Predictions of a model fitted to DFT for materials that may not exist (not calculations)

With ML-r2SCANh, we obtain for MgGa<sub>4</sub>O<sub>7</sub> [No. 15] an E<sub>form</sub> of -2.25 eV per atom.

Calculations on HfCr2 [P-6m2] with ML-r²SCAN yield an E<sub>form</sub> of 0.10 eV per atom.

Calculations on Mg<sub>14</sub>CdBi [No. 44] with ML-r²SCAN yield an E<sub>form</sub> of 0.00 eV per atom.

Calculations on K<sub>4</sub>In<sub>2</sub>Te<sub>5</sub>S<sub>4</sub> [No. 14] with ML-r2SCAN+rVV10 yield an E<sub>form</sub> of -0.86 eV per atom.

Calculations on cubic uranium(IV) oxide with ML-r²SCAN yield an E<sub>form</sub> of -3.76 eV per atom.

Calculations on Na<sub>4</sub>Ge<sub>5</sub>Te<sub>3</sub>Se<sub>5</sub> [No. 2] with ML-r2SCAN+rVV10 yield an E<sub>form</sub> of -0.58 eV per atom.

With ML-r2SCAN+rVV10, we obtain for CPN<sub>3</sub> [No. 143] an E<sub>form</sub> of -0.04 eV per atom.

Calculations on Sr<sub>2</sub>Ge<sub>4</sub>Sb<sub>2</sub>PdPb<sub>2</sub> [No. 129] with ML-r2SCAN+rVV10 yield an E<sub>form</sub> of -0.39 eV per atom.